formula & symmetry & functional & colour CIELAB (L*) \\
\hline
Sc$_{3}$YB$_{4}$ & Fmm2 & ML-r²SCAN & 70.2 \\
Ir$_{3}$Nb$_{2}$Au & P4/mmm & ML-r²SCAN & 81.4 \\
Co$_{4}$Ga$_{3}$In$_{4}$V$_{12}$Nb & P-3m1 & ML-r²SCAN & 79.1 \\
Fe$_{3}$Hf$_{4}$As$_{8}$ & P-4m2 & ML-r²SCAN & 77.2 \\
GdInAs2 & Pnma & ML-r²SCAN & 71.7 \\
ordered CaMg$_{0.8}$Zn$_{0.2}$ & P4/mmm & ML-r²SCAN & 81.5 \\
Ga6Se & P-1 & ML-r²SCAN & 83.3 \\
MoNi$_{5}$TlCa$_{3}$ & P-1 & ML-r²SCAN & 80.1 \\